{"compound": "Zn2AgSi", "space_group": "No. 225", "method": "ML-r2SCAN meta-GGA", "absorption cross section per unit volume of a small sphere in water from 400 to 700 nm [μm²/μm³]": 8.51}
{"compound": "La2LiSe", "space_group": "No. 63", "method": "ML-r2SCAN+rVV10", "root-mean-square Fermi velocity [×10⁵ m/s]": 3.19}
{"compound": "Pd3CuZn12", "space_group": "No. 123", "method": "ML-r2SCAN meta-GGA", "reflectivity at 450 nm [%]": 60.8}
{"compound": "Ni12GaSi3", "space_group": "No. 123", "method": "ML-r2SCAN meta-GGA", "reflectivity at 550 nm [%]": 67.3}
{"compound": "C4H12MgO9", "space_group": "No. 9", "method": "ML-r2SCAN+U+rVV10", "single-crystal elastic constant C44 [GPa]": 13.4}
{"compound": "Sr3Pt2Al9", "space_group": "Immm", "method": "ML-r2SCAN meta-GGA", "total DOS at the Fermi energy [per eV per atom]": 0.357}
{"compound": "KNa3Sr4Sc4Cl6F18", "space_group": "No. 5", "method": "ML-r2SCAN+rVV10 shifted to the HSE06 gap", "n∞": 1.536}
{"compound": "C8H12Cl2O4", "space_group": "No. 14", "system": "H vacancy (VH)", "method": "ML-DD-RSH-CAM", "remark": "further charges may be stable", "(+/0) CTL below the CBM [eV]": 5.78}
{"compound": "Dy3Cd3AsS3I6", "space_group": "No. 14", "system": "for T = 300 K", "method": "ML-r2SCAN meta-GGA", "lattice thermal conductivity [W m-1 K-1]": 0.53}
{"compound": "YNa2Cu3", "space_group": "No. 123", "method": "ML-r2SCAN meta-GGA", "ρ × λ (best axis) [×10⁻¹⁶ Ω m²]": 11.1}
{"compound": "non-crystalline Si0.61Al0.39OxNy (N/(N+O) = 0.5)", "method": "ML-r2SCAN+rVV10", "remark": "a learned potential made the glass", "mean cationic coordination number ⟨CN⟩": 4.11}
{"compound": "Cs2AgHgCl6", "space_group": "No. 139", "method": "ML-r2SCAN shifted to the HSE06 gap+SOC", "real part of the refractive index at 589 nm with the electric field perpendicular to c": 1.83}